# A fitted model's guesses for possibly hypothetical materials (not first-principles results)

| Crystal | Space group | Method | Result |
|---|---|---|---|
| RuAlTaO6 | P-31c | ML-DFT (r2SCAN) | elastic anisotropy index Aᵁ 0.38 |
| trigonal Ga2ZnS2O2 | No. 156 | ML-r²SCAN+U shifted to the HSE06 gap | predicted absorption threshold measured from the band-gap energy 0.342 eV |